Calculated results with some random noise added

At the approximate DFT-HSE06 level, Sn on Hf's site next to W on Hf's site in monoclinic HfO2 [P21/c] shows a transition level (0/2-) above E_v of 4.75 eV.
According to approximate DFT-HSE06, the vacancy–carbon complex (V_{N}–C_{B}) in h-BN (remark: C_B–v_N can rearrange into a lower defect) has a transition level (0/2-) above E_v of 4.21 eV.
According to approximate DFT-HSE06, Mn on Ga's site next to a vacancy of N in wurtzite GaN [P63mc] has a triple donor level (3+/2+) above E_v of 0.32 eV.
At the approximate DFT-HSE06 level, the hydrogen–vacancy complex (H_{i}–V_{C}) in 4H-SiC [P63mc] shows an acceptor level (0/-) above E_v of 2.74 eV.
According to approximate DFT-HSE06, the hafnium–gallium complex (Hf_{Al}–Ga_{Al}) in θ-Al2O3 [C2/m] has a transition level (+/-) above E_v of 5.18 eV.